Machine-learned estimates follow: all values approximate what the named method would give, and none is a calculation or measurement. Some random noise has been added.

The ML-predicted r²SCAN result for the relaxed work of separation (cost per unit area of detaching the film, with the impurity on the more favourable face) of the tin(100)/rutile-type tin dioxide (101) junction incorporating 6.4 Mn atoms per square nanometre (remark: not checked against measurements) is about 1.24 J/m².
This section concerns the interface between copper(001) and TiSi-terminated Mn5Si3-type pentatitanium trisilicide (0001) containing 1.0e15 B atoms per square centimetre (remark: not checked against measurements), whose impurity-modified work of separation in ML-predicted r²SCAN is 2.5 J/m².
Applied to Mo-terminated CuAl2-type dimolybdenum boride (001) covered first with an amount of B equivalent to 1.25 ML and then with indium(101) (remark: not checked against measurements), ML-predicted r²SCAN gives the work of separation as 1.45 J/m².
In the case of copper(001) on α-MoB-type molybdenum monoboride (112) with F at a dose of 7.8e14 cm^-2 trapped beneath the film (remark: this method has passed no lab check, and failed one on pairs that react), the work of separation from ML-predicted r²SCAN+rVV10 is 1.6 J/m².
Going by ML-predicted r²SCAN+rVV10, the relaxed film-substrate work of separation for an overlayer of silver(111) on orthorhombic perovskite-type lanthanum scandate (001) with 1.1e15 H atoms per square centimetre at the buried interface (remark: this method failed a lab check: a work of adhesion's change between two substrates) should be 0.54 J/m².
The short answer is that the ML-predicted r²SCAN separation energy per unit area (after relaxation, impurity kept on the side that minimizes the energy) for the tin(100)/lithium niobate-type lithium tantalate (10-10) boundary decorated with 7.8 atoms/nm² of Cl (remark: not checked against measurements) is 0.2 J/m².
For bixbyite-type scandium oxide (110) coated with silver(001), with F at an areal density of 3.7 nm^-2 at the boundary (remark: not checked against measurements), the interfacial work of separation at the ML-predicted r²SCAN level of theory is 1.2 J/m².
Next is the rhodium(001)/X1 oxyorthosilicate-type lanthanum oxyorthosilicate (-101) interface after the addition of 11.0 atoms of Cl per square nanometre (remark: not checked against measurements), where ML-predicted r²SCAN puts the relaxed separation work (lower of the values for leaving the impurity on the film or on the substrate) at about 0.4 J/m².
With the ML-predicted r²SCAN+rVV10 functional, the relaxed work of separation (cost per unit area of detaching the film, with the impurity on the more favourable face) for an overlayer of tungsten(110) on hafnium oxide (110) (polar orthorhombic hafnia type) with 7.5 atoms/nm² of N at the buried interface (remark: this method failed a lab check: a work of adhesion's change between two substrates) works out to 1.68 J/m².
The short answer is that the ML-predicted r²SCAN+rVV10 work of separation for zinc(0001)/W-terminated tungsten carbide-type tungsten carbide (0001) with B at 0.11 monolayer coverage between film and substrate (remark: this method has passed no lab check, and failed one on pairs that react) is 2.9 J/m².
The ML-predicted r²SCAN value of the relaxed film-substrate work of separation for calcium(111) deposited over Cl at an areal density of 8.6 nm^-2 on Al-terminated 211 MAX-type vanadium aluminum carbide (0001) (remark: not checked against measurements) is about 0.9 J/m².
For the copper(001)/Sr-terminated cubic perovskite-type strontium molybdate(IV) (001) interface after the addition of N at 0.62 monolayer coverage (remark: not checked against measurements), ML-predicted r²SCAN gives the work of separation (relaxed separated slabs minus the joined interface, per unit area, with the impurity on its preferred side) as 0.1 J/m².
We report the ML-predicted r²SCAN+rVV10 work of separation after relaxation for the rhodium(001)/spinel-type zinc aluminate (001) stack with Cl at an areal density of 4.6 nm^-2 between the layers (remark: this method failed a lab check: a work of adhesion's change between two substrates) as 0.31 J/m².
In the case of an interface holding N at a coverage of 0.75 ML between chromium(110) and rock salt-type vanadium carbide (110) (remark: not checked against measurements), the work of separation from ML-predicted r²SCAN is 3.0 J/m².
The ML-predicted r²SCAN functional places the relaxed separation work for a film of nickel monoaluminide (110) on aluminium diboride-type yttrium diboride (10-11) with 0.38 ML of Al at the interface (remark: not checked against measurements) at 1.96 J/m².
The work of separation (relaxed separated slabs minus the joined interface, per unit area, with the impurity on its preferred side) obtained with ML-predicted r²SCAN for the niobium(110)/zirconia(210) (polar orthorhombic hafnia type) interface with 3.4e14 Si atoms per square centimetre (remark: not checked against measurements) is 1.38 J/m².
Going by ML-predicted r²SCAN+rVV10, the relaxed work of adhesion for a layer of tantalum(110) on a substrate of TiAl-terminated antiperovskite-type Ti3AlN(001) with 8.9 F atoms per square nanometre sandwiched between them (remark: this method has passed no lab check, and failed one on pairs that react) should be 1.4 J/m².
[ML-predicted r²SCAN] The relaxed separation work for an interface holding a sheet density of 1.0e15 B atoms per cm² between cerium(111) and delafossite-type PtCoO2(11-20) (remark: not checked against measurements) is 4.0 J/m².
